Estimates, from a fitted model

For each compound: ML-estimated band gap [eV]; ML-estimated static relative permittivity; ML-estimated thermal conductivity k [W/(m K)]
TlSc(SeO₃)₂: 4.5 13 1.41
Ta₀.₂AgNb₁.₈S₁₀P: 1.7 9 1.49
TmBiP2O8 (I41/amd): 4.6 17 2.45
Ga₁.₁Cu₁.₈₇Se₁.₁₃: 1.4 14 16.5
CuHgO₂: 1.6 11 4.35
Ge₀.₀₁Si₀.₉₉ (Cmcm): 1.1 12 37.2
CsPb₀.₁Sn₀.₉I₃: 1.3 31 0.352
TlInP₂S₆: 2.5 14 0.93
ordered ZnSiSb₁.₅As₀.₅: 1.2 14 5.7
K₂BaIr₂S₆: 1.2 10 1.52
Ca₁.₉Sr₀.₁FeOsO₆: 1.2 24 3.63
RbMg1.94Sr0.06BCl2O3: 7.2 4.5 2.54
K₂CaCl₄: 7.6 5.7 2.18
FeNa₀.₇₅Ag₀.₂₅S₂: 1.0 12 2.69
TaAg0.4Cs0.6Se2O7: 3.8 20 1.15
Tl₃GaTe₂As₁₀S₁₆: 1.8 25 0.64
Ge₀.₉₅Si₀.₀₅O₂: 5.0 7.8 12.2
La₀.₀₃Sm₂.₉₇InS₆: 1.9 21 1.11
La₈P₂S₁₄.₉₈Se₀.₀₂: 2.6 16 1.08
Cr₀.₀₃Fe₀.₉₇BiO₃: 2.3 42 3.29
selenium disulfide: 2.2 7.0 2.19
BaCu₂TeSe₄: 1.1 14 0.80
Ag₉PbSc₉S₁₉: 1.8 23 0.97
CsGeN: 1.9 11 1.97